formula  space group  method  remark  estimated E_gap [eV]
tetragonal Li4Y3InF16  P-4, No. 81  ML-HSE06 hybrid DFT  -  8.22
RbCaTi2Sn2O8  P-1  ML-HSE06 hybrid DFT  -  2.24
triclinic Ba6NaBi7O9  P1, No. 1  ML-HSE06 hybrid DFT  -  0.07
tetragonal Na2SrSc2CoH12  P43212, No. 96  ML-HSE06 hybrid DFT  -  0.95
trigonal CuAsSe2  P3m1, No. 156  ML-HSE06 with spin-orbit coupling  -  0.74
rhombohedral CdPbBr6  R-3m, No. 166  ML-HSE06 hybrid DFT  -  1.28
monoclinic BaPa2Al2RuI18Cl4  P21/c, No. 14  ML-HSE06 hybrid DFT  -  1.78
monoclinic BiSi2Se6  P21/c, No. 14  ML-G0W0 with spin-orbit coupling  -  2.04
MgTl2Zn2SnO5  R3  ML-DD-r²SCANH with spin-orbit coupling  -  2.49
monoclinic RbNaZrTe3  C2/c, No. 15  ML-HSE06 hybrid DFT  -  1.44
monoclinic K2RuCl4F2  C2/m, No. 12  ML-HSE06 hybrid DFT  -  2.25
rhombohedral AlRhSe3  R3m, No. 160  ML-evGW0  -  1.63
monoclinic TiAu3O9  C2/m, No. 12  ML-HSE06 hybrid DFT  -  0.31
tetragonal NaInAl2Se4  I422, No. 97  ML-G0W0 with spin-orbit coupling  -  2.54
monoclinic UNb2Br2O13  P21/c, No. 14  ML-HSE06 hybrid DFT  -  3.76
orthorhombic Tm3GaS6  Pnnm, No. 58  ML-HSE06 hybrid DFT  4f levels left out  1.88
monoclinic SrLi18VClO11  Cm, No. 8  ML-HSE06 hybrid DFT  -  3.30
tetragonal Sr5Sb3F  I4/mcm, No. 140  ML-HSE06 hybrid DFT  -  1.10
triclinic C28H40O2  P-1, No. 2  ML-HSE06 hybrid DFT  -  4.65
Li2TaNbO6  R3  ML-DD-r²SCANH with spin-orbit coupling  -  5.75
tetragonal Sr13In2Sb2O22  I4/m, No. 87  an ML model of an optimally tuned hybrid with spin-orbit coupling  -  4.36
Zr5Sn5O14  P1  ML-GW (G₀W₀@r²SCAN)  -  2.22
monoclinic Rb3Li2SbMoO8  C2/c, No. 15  ML-G0W0 with spin-orbit coupling  -  5.86
ZnAl6SiP8  Imm2  ML-HSE06 hybrid DFT  -  2.07
TlCdZn2(HgO3)2F  P-31c  ML-HSE06 hybrid DFT  -  1.31
rhombohedral Cs2Rh(IO3)6  R-3, No. 148  ML-HSE06 hybrid DFT  -  2.18
TiTa2O7  C2/m  ML-G0W0 with spin-orbit coupling  -  3.88
triclinic Na2Sn3Se6  P-1, No. 2  ML-HSE06 hybrid DFT  -  1.15
Sr2LaScO5  P-421m  ML-HSE06 hybrid DFT  -  4.87
Sr3Ta6Pb4O26  P-62m  ML-HSE06 with spin-orbit coupling  -  2.69
K3TlF4  Amm2  ML-HSE06 hybrid DFT  -  4.57
rhombohedral Na2Mn(SeO3)2  R-3m, No. 166  ML-HSE06 hybrid DFT  -  4.64